Learned estimates of DFT results for known or invented materials (not first-principles results).

ruthenium aluminide (111) [Pm3̄m] on magnesium oxide (100) [Fm3̄m] by ML-r2SCAN+rVV10 with HSE06 band edges (remark: this method failed a lab check) -> n-SBH 3.19 eV
platinum(110) [Fm3̄m] on barium hexafluorosilicate (112̄0) [R3̄m] by ML-r2SCAN+rVV10 with HSE06 band edges (remark: this method failed a lab check) -> n-SBH 4.72 eV
P63/mmc TaS2(0001) on F-43m AlAs(100) by ML-r2SCAN+rVV10 with HSE06 band edges (remark: this method failed a lab check) -> n-SBH 1.42 eV
Hf₂Ge(112) [I4/mcm] on SrTiN₂(001) [P4/nmm] by ML-r2SCAN+rVV10 with HSE06 band edges (remark: this method failed a lab check) -> n-SBH -0.09 eV
pentatitanium trisilicide (101̄0) [P6₃/mcm] on aluminum monoselenide (0001) [P6₃/mmc] by ML-r2SCAN+rVV10 with HSE06 band edges (remark: this method failed a lab check) -> n-SBH 0.78 eV
Cmcm ScSi(001) on Pm-3m SrTiO3(100) by ML-r2SCAN+rVV10 with HSE06 band edges (remark: this method failed a lab check) -> n-SBH 0.18 eV
cobalt disilicide (111) [Fm3̄m] on SrTa₄O₁₁(112̄2) [P6₃22] by ML-r2SCAN+rVV10 with HSE06 band edges (remark: this method failed a lab check) -> n-SBH 1.01 eV
strontium(101̄0) [P6₃/mmc] on barium titanate (100) [P4mm] by ML-r2SCAN+rVV10 with HSE06 band edges (remark: this method failed a lab check) -> n-SBH -0.01 eV
Sb₂Te(0001) [P3̄m1] on cobalt(II) fluoride (101) [P4₂/mnm] by ML-r2SCAN+rVV10 with HSE06 band edges (remark: this method failed a lab check) -> n-SBH 2.20 eV
Fm-3m Ag(111) on F-43m AlSb(111)B by ML-r2SCAN+rVV10 with HSE06 band edges (remark: this method failed a lab check) -> n-SBH 1.08 eV
hafnium monosilicide (110) [Pnma] on boron phosphide (111)B [F4̄3m], fit 2 by ML-r2SCAN+rVV10 with HSE06 band edges (remark: this method failed a lab check) -> n-SBH 1.13 eV
ruthenium(101̄1) [P6₃/mmc] on zinc sulfide (111)A [F4̄3m], fit 2 by ML-r2SCAN+rVV10 with HSE06 band edges (remark: this method failed a lab check) -> n-SBH 1.60 eV